ML-r2SCAN gives CeY3Ti14Bi7N11 [#59] a formation energy from the elements of -1.38 eV per atom.
ML-r2SCAN predicts that cobalt-zirconium-boron-carbon glass (49 at.% Co, 7 at.% Zr, 10 at.% B and 34 at.% C) (remark: a learned potential made the glass; the modulus is about 15% above a fully relaxed glass's) has a Young modulus of 184 GPa.
ML-r2SCAN predicts that Ag4ZnSi2Se7 [Cc] (remark: without LO-TO splitting) has a highest-frequency Γ mode without LO–TO splitting of 450 cm⁻¹.
ML-r2SCAN+rVV10 predicts that Zr14.2Hf8.2Al8.2Y5O64.5 glass (remark: a learned potential made the glass) has a density ρ of 6.03 g/cm3.